These calculated values have been blurred a little, so none is exact

compound, space group, case, theory, remark, activation energy for migration (in all three dimensions) [eV]
BN, F-43m, "vacancy-mediated F diffusion, zinc-blende, on N's site, paired with a vacancy of N, charge +3", approximate HSE06, "The guest and the vacancy have formal charges of one sign, so they may repel, and be kept together only by the definition", 6.26